As a reference point, BPb has an ML-estimated elastic constant C44 of 23 GPa.